A fitted model's guesses for known or invented materials (not calculations)

Ba2Ir5AlSc2 in P4/mbm was studied in ML-r2SCAN, where its width of hyperbolic range equals 0.000 eV. Within ML-r2SCAN, the neutral point defect V_{C} in Ca2CN in P4/mmm (at the C-rich extreme) is found to have a unrelaxed formation energy of 2.03 eV.